Every entry in this file is a machine-learned estimate of what the listed functional would return, not a calculated or measured result. Some random noise has been added.

Method: estimated r2SCAN; property: impurity-modified work of separation; structure: the Ni(001)/tetragonal zirconia-type HfO2(101) interface with C impurities at 1.3e15 cm⁻² (remark: not checked against measurements); value: 0.3 J/m².
What does estimated HSE06 give for the binding energy of the nearest-neighbour pair of one O atom in an interstitial position and Bi on the Se sublattice in zinc-blende ZnSe (remark: all defects neutral)? about 0.9 eV.
The estimated r2SCAN result for the dopant segregation energy (best interface site relative to the semiconductor interior, negative if the interface is preferred) of an interstitial Ti atom at an interface site in the Ga (α-gallium)/Ge(001) stack (remark: an idealized interface) is -2.8 eV.
For a system consisting of the P-on-Si substitution and the O vacancy in adjacent positions in the ZrSiO4 lattice, the estimated HSE06 defect-pair binding energy (all species neutral, positive for attraction) is 1.5 eV.
For a system consisting of an interface between Fe3Si (D03) and Si(111) containing the H_i defect (remark: an idealized interface), the estimated r2SCAN energy of segregation (dopant at the optimal interface site minus dopant in the semiconductor) is about -1.27 eV.
Result for the Ni(111)/AlF3(11-20) (rhombohedral trifluoride structure) junction incorporating Mn at a coverage of 0.14 ML (remark: not checked against measurements), estimated r2SCAN level, work of separation: about 0.7 J/m2.
The estimated HSE06 prediction for the pair dissociation energy (energy needed to split the neutral pair into isolated neutral defects) of interstitial Fe and W at an interstitial site in adjacent positions in the silicon lattice is about 1.20 eV.
Modelling Nb(110)/Ta-ended tungsten carbide-type TaN(0001) with 1.3e15 B atoms per square centimetre between film and substrate (remark: not checked against measurements) with estimated r2SCAN, one finds that the work of adhesion (energy per area to part the interface into relaxed surfaces, leaving the impurity where the energy is lower) is 5.59 J/m².
The table lists the estimated HSE06 neutral-pair binding energy for the nearest-neighbour pair of Zr occupying one Al site and one vanadium atom in an interstitial position in rhombohedral LaAlO3 as 1.0 eV.
The estimated HSE06 prediction for the binding energy (energy released when two neutral defects form a neutral pair) of the first-neighbour pair formed by a single Zn vacancy and one B atom in an interstitial position in zinc-blende ZnTe is 4.45 eV.
Estimated r2SCAN puts the solute segregation energy (energy with the dopant at its preferred interface site less that with it in the semiconductor) for the In_Ge substitutional defect at the buried interface of amorphous Sc0.9Si0.1O1.55-covered Ge(001) (remark: an idealized interface; a learned potential made the glass) at -0.6 eV.
